These calculated values have been blurred a little, so none is exact

compound, symmetry, system, theory, remark, result
4H-SiC, -, O substituting for C beside Mg substituting for Si, approximate HSE06, -, binding energy (attraction positive) for Mg_Si(-2) + O_C(+2) → Mg_Si–O_C(0) 3.32 eV
α-Al2O3, -, Ti substituting for Al paired with one F atom in place of a host O atom at nearest-neighbour distance, approximate HSE06, -, binding energy (positive if they attract) (Fermi level at mid-gap) -0.31 eV
fluorite CaF2, -, nearest-neighbour configuration of a single Na atom replacing Ca and Na occupying one Ca site, approximate HSE06, -, position of the 0/-1 level above the VBM 1.25 eV
ferroelectric orthorhombic HfO2, -, Al_Hf substitutional defect and Ta at a site normally held by Hf side by side, approximate HSE06, -, (+1/0) level measured from the valence band maximum 0.96 eV
AlN, P63mc, "migration of interstitial Mn, wurtzite, charge +1", approximate r2SCAN, "The lowest form's or the saddle's largest moves, in the smaller cell and then in HSE06, add up to over 0.8 Å, so HSE06's value is less sure; At the highest saddle the closed shell isn't the lowest electronic state; If the spin changes on the way, to 4 unpaired electrons, the barrier in r2SCAN could be as low as 0.92 eV; If the spin changes on the way, to 4 unpaired electrons, the barrier in HSE06 could be as low as 0.72 eV; If the spin changes on the way, to 2 unpaired electrons, the barrier in r2SCAN in the smaller cell could be as low as 1.69 eV", hopping barrier for long-range diffusion (within the (0 0 1) plane) 3.33 eV
HfZrO4, Pc, "Sc on the Hf site paired with a Ta atom occupying a Hf site, an ordered alloy", approximate HSE06, -, transition level above valence band (+1/0) 0.56 eV
baddeleyite (ZrO2), -, first-neighbour pair formed by a single Si atom replacing Zr and the Cl_O substitutional defect, approximate HSE06, Cl_O–Si_Zr(+5) can rearrange into a lower defect; Cl_O–Si_Zr(+5) may not be converged; the host may rearrange around Cl_O–Si_Zr(+3); the host may rearrange around Cl_O–Si_Zr(+5), transition level above valence band (+5/+3) 0.1 eV
silicon, -, Au on Si's site next to Sb on Si's site, approximate HSE06, -, association energy for Au_Si(-1) + Sb_Si(+1) → Au_Si–Sb_Si(0) 0.23 eV
wurtzite GaN, -, "interstitial Be atoms, q = +2", approximate r2SCAN, -, migration barrier (within the (0 0 1) plane) 0.33 eV
bixbyite In2O3, Ia-3, tin at an indium site paired with tungsten at an indium site, approximate HSE06, -, binding energy (positive if they attract) (between neutral defects) -0.75 eV
rutile TiO2, -, H atom at an interstitial site, approximate HSE06, sensitive to the host's soft mode, ε(+1/0) above the valence band maximum 2.83 eV
"hafnon, HfSiO4", -, Si_Hf-Si_Hf pair, approximate HSE06, -, "0/-2 level, VBM-referenced 4.52 eV"
GeO2, P42/mnm, "F migration by the vacancy mechanism, rutile, on O's site, paired with a vacancy of O, charge +3", approximate HSE06, "The guest and the vacancy have formal charges of one sign, so they may repel, and be kept together only by the definition", rate-limiting migration barrier (along [0 0 1]) 1.64 eV
rock-salt MgO, -, Li_Mg-N_O complex, approximate HSE06, -, binding energy associated with Li_Mg(-1) + N_O(-1) → Li_Mg–N_O(-2) -0.64 eV
BeO, P63mc, "migration of interstitial B, wurtzite, charge -1", approximate HSE06, -, activation energy for migration (within the (0 0 1) plane) 0.4 eV
monoclinic Ga2O3, -, Li on Ga's site next to interstitial H, approximate HSE06, -, binding energy (positive if they attract) (Li_Ga(0) + H_i(+1) → Li_Ga–H_i(+1)) 0.55 eV
A-La2O3, -, one Si atom in place of a host La atom with substitutional Sr on the La site as its nearest neighbour, approximate HSE06, -, binding energy at E_F = mid-gap 0.44 eV
GaSb, F-43m, "Sc on Ga moving with a neighbouring V_Ga in the -3 charge state, zinc-blende", approximate r2SCAN, -, kinetic barrier to long-range diffusion (in all three dimensions) 1.5 eV
zinc-blende GaP, -, vacant P site paired with Mg on the Ga sublattice at nearest-neighbour distance, approximate HSE06, -, ε(+2/0) referenced to the valence band edge 0.39 eV
ZnSe, -, "In on interstitial sites carrying total charge +3, zinc-blende", approximate r2SCAN, -, energy barrier for diffusion (excluding formation) (in all three dimensions) 2.21 eV
α-quartz SiO2, -, first-neighbour pair formed by substitutional N on the O site and Sn on the Si sublattice, approximate HSE06, -, binding energy in the neutral charge state 0.47 eV
Y2O3, Ia-3, "interstitial Cu diffusion, bixbyite, charge +1", approximate r2SCAN, The test that the top is a first-order saddle didn't settle, migration energy (in all three dimensions) 0.14 eV
BN, -, "Ga interstitial in the +1 charge state, hexagonal", approximate r2SCAN, -, hopping barrier for long-range diffusion (within the (0 0 1) plane) 0.29 eV
bulk 2H-WS2, -, Nb_W-V_W complex, approximate HSE06, -, ε(-1/-2) above the valence band maximum 0.56 eV
wurtzite ZnO, -, Cu atom occupying a Zn site beside Al on the Zn site, approximate HSE06, -, charge-neutral pair binding energy 0.24 eV
rutile SnO2, -, Nb_Sn-V_O complex, approximate HSE06, -, binding energy (positive if they attract) (between neutral defects) -0.14 eV
orthorhombic Si2N2O, -, O_N substitution next to a vacancy on the Si site, approximate HSE06, O_N–v_Si can rearrange into a lower defect; v_Si(-3) may not be converged; v_Si can rearrange into a lower defect, binding energy (attraction positive) for O_N(+1) + v_Si(-3) → O_N–v_Si(-2) 4.47 eV
2H-MoS2, P63/mmc, Mo monovacancy and the N-on-S substitution side by side, approximate HSE06, N_S–v_Mo(-1) can rearrange into a lower defect; N_S–v_Mo can rearrange into a lower defect, charge transition level (0/-1) below the conduction band minimum 0.72 eV
beta-Si3N4, -, complex of Ti substituting for Si and C on the Si sublattice at nearest-neighbour separation, approximate HSE06, -, binding energy of the +1 complex 0.81 eV
CuAu-I ordered InGaAs2, -, "complex of Si substituting for In and an extra, interstitial H atom, an ordered alloy", approximate HSE06, -, energy released by the reaction Si_In(+1) + H_i(+1) + 2 e⁻ → Si_In–H_i(0) 0.81 eV
zinc-blende SiGe, -, "B at a site normally held by Ge directly beside the O interstitial, an ordered alloy", approximate HSE06, -, binding energy (positive if they attract) (B_Ge(-1) + O_i(0) → B_Ge–O_i(-1)) 0.99 eV
zinc(II) sulfide, F-43m, "vanadium interstitial migration, zinc-blende, charge state +2, unpaired electrons: 3", approximate r2SCAN, "By the program's test, r2SCAN's top is a crossing of two electronic states, and not a smooth saddle", migration barrier (in all three dimensions) 1.53 eV